Estimates for ideal, clean interfaces

1. NdB6(111) (Pm-3m) on a Pd4S(100) (P-421c) substrate: ML-predicted r²SCAN+rVV10 work of separation 3.14 J/m²